Machine-learning estimates, not calculations

estimated r2SCAN+rVV10 gives the Os(0001)/rhombohedral oxyfluoride-structured YOF(0001) interface (remark: this method failed a lab check: a work of adhesion's change between two substrates) an interface separation energy of 0.65 J/m^2. estimated r2SCAN+rVV10 predicts that Fddd TiSi2(010) on Fm-3m TbN(100) (remark: this method failed a lab check: work of separation) has a work of separation per unit area of 1.85 J/m^2. estimated r2SCAN+rVV10 predicts that a film of PrH2(111) (Fm-3m) on WTe2(001) (Pmn21) has a work of separation per unit area of 0.8 J/m^2. estimated r2SCAN+rVV10 gives Pb(111) on AlN(11−20) (wurtzite structure) (remark: this method failed its lab check) an interface separation energy of 0.68 J/m^2. estimated r2SCAN+rVV10 predicts that a film of TaC(100) (Fm-3m) on Ba3In2O6(001) (I4/mmm) (remark: this method failed a lab check: work of separation) has a work of separation per unit area of 1.12 J/m^2. estimated r2SCAN+rVV10 predicts that P-6m2 MoP(0001) on P4/mmm TiAl(101) has a work of separation per unit area of 4.87 J/m^2. estimated r2SCAN+rVV10 gives the Ba(110)/C40-structured NbSi2(11−21) interface (remark: this method has passed no lab check, and failed one on pairs that react) an interface separation energy of 1.85 J/m^2. estimated r2SCAN+rVV10 predicts that a film of PtGe2(110) (Pnnm) on Ga(111) (Cmce) has a work of separation per unit area of 1.5 J/m^2.